Task: estimate the ML-HSE06 result for Ta14H10Co4 (P-43m).
Answer: predicted band gap 0.00 eV

Q: What does ML-HSE06 give for SbBrO2F6 (P2/c)?
A: The predicted band gap is 4.29 eV.

Q: What does ML-HSE06 give for monoclinic LiLaCa<sub>2</sub>Ba<sub>4</sub>Ge<sub>8</sub>O<sub>24</sub> (Pm, no. 6)?
A: The predicted band gap is 5.02 eV.

Q: What does ML-GW (G0W0@r2SCAN) give for monoclinic Mg<sub>3</sub>GeTeSe<sub>3</sub>S (P2<sub>1</sub>/c, no. 14)?
A: The predicted band gap is 2.63 eV.

Q: What does ML-DD-r2SCANH with spin-orbit coupling give for triclinic SnLa<sub>3</sub>Ca<sub>3</sub>SbP<sub>4</sub> (P-1, no. 2)?
A: The predicted band gap is 0.52 eV.

Q: What does ML-HSE06 give for MgF2 (Pbca)?
A: The predicted band gap is 9.50 eV.

Q: What does ML-HSE06 give for trigonal calcium magnesium platinum germanide (CaMgPt<sub>2</sub>Ge<sub>2</sub>) (P-3m1, no. 164)?
A: The predicted band gap is 0.00 eV.

Task: estimate the ML-HSE06 result for orthorhombic intermetallic Sc<sub>5</sub>Cu<sub>7</sub> (Cmmm, no. 65).
Answer: predicted band gap 0.00 eV

Task: estimate the ML-HSE06 result for InThTe3 (P1).
Answer: predicted band gap 1.06 eV

Task: estimate the ML-HSE06 result for triclinic C<sub>10</sub>H<sub>20</sub>Cl<sub>3</sub>NbO<sub>2</sub> (P-1, no. 2).
Answer: predicted band gap 3.10 eV

Task: estimate the ML-HSE06 result for CaNiPt3O8 (R-3m).
Answer: predicted band gap 3.43 eV

Task: estimate the ML-HSE06 result for tetragonal PuFr<sub>2</sub>I<sub>2</sub>Cl<sub>4</sub> (I4/mmm, no. 139).
Answer: predicted band gap 1.99 eV

Q: What does ML-DD-r2SCANH with spin-orbit coupling give for CrSe2O5 (C2/c)?
A: The predicted band gap is 3.76 eV.

Task: estimate the ML-HSE06 result for Cr2TaO6 (P-31m).
Answer: predicted band gap 0.00 eV

Q: What does ML-HSE06 give for trigonal sodium barium oxide (Na<sub>2</sub>Ba<sub>4</sub>O<sub>5</sub>) (P-3m1, no. 164)?
A: The predicted band gap is 3.80 eV.

Q: What does ML-G0W0 with spin-orbit coupling give for rhombohedral CeNa<sub>8</sub>Si<sub>6</sub>O<sub>18</sub> (R-3m, no. 166)?
A: The predicted band gap is 5.65 eV.

Task: estimate the ML-HSE06 result for SrAuInS3 (Cmc21).
Answer: predicted band gap 2.06 eV

Task: estimate the ML-HSE06 result for tetragonal cesium gallium selenide (Cs<sub>7</sub>Ga<sub>3</sub>Se<sub>14</sub>) (P4/m, no. 83).
Answer: predicted band gap 2.52 eV

Task: estimate the ML-HSE06 result for Mg12TiTa7O32 (P1).
Answer: predicted band gap 1.11 eV

Q: What does ML-HSE06 give for monoclinic SnZnMg<sub>3</sub>Cs<sub>2</sub>Te<sub>7</sub> (C2/c, no. 15)?
A: The predicted band gap is 1.42 eV.

Task: estimate the ML-HSE06 result for orthorhombic Ge<sub>5</sub>As<sub>4</sub>P<sub>25</sub> (Imm2, no. 44).
Answer: predicted band gap 0.10 eV

Q: What does ML-HSE06 give for monoclinic sodium yttrium bismuth oxide (Na<sub>5</sub>Y<sub>3</sub>Bi<sub>2</sub>O<sub>10</sub>) (P2<sub>1</sub>/m, no. 11)?
A: The predicted band gap is 3.34 eV.

Q: What does ML-HSE06+D3 give for monoclinic indium gallium oxide (InGa<sub>2</sub>O<sub>5</sub>) (Pc, no. 7)?
A: The predicted band gap is 3.24 eV.

Task: estimate the ML-HSEsol result for orthorhombic Ga<sub>3</sub>AsN<sub>3</sub>H<sub>3</sub> (Cmc2<sub>1</sub>, no. 36).
Answer: predicted band gap 3.09 eV